Machine-learning estimates, not calculations

* β-Si3N4, scandium atom occupying a silicon lattice site adjacent to the nitrogen vacancy (Sc(Si)–V(N)): ML-estimated HSE06 binding energy (positive if they attract) (Fermi level at mid-gap) 2.03 eV
* CuAu-I ordered In0.5Ga0.5As, aluminum atom occupying a gallium lattice site adjacent to a titanium atom occupying an indium lattice site (Al(Ga)–Ti(In)), an ordered alloy: ML-estimated HSE06 binding energy (positive if they attract) (Fermi level at the valence band's top) -0.04 eV
* cubic Y2O3 [Ia-3], As on Y's site next to Zn on Y's site: ML-predicted HSE06 binding energy (positive if they attract) (As_Y(0) + Zn_Y(-1) → As_Y–Zn_Y(-1)) 0.51 eV
* cubic Sc2O3 [Ia-3, no. 206], interstitial tantalum diffusion, bixbyite, q=+5: ML-estimated r²SCAN migration barrier 2.35 eV